{"formula": "C4H12N2O10P2V2", "sg": "P21/c", "case": "(011) surface", "xc": "ML-r2SCAN+U+rVV10", "surface formation energy [J m-2]": 0.63}
{"formula": "Mn3SiO8", "sg": "P-3m1", "case": "(11-20) surface", "xc": "ML-r2SCAN meta-GGA", "surface formation energy [J m-2]": 1.48}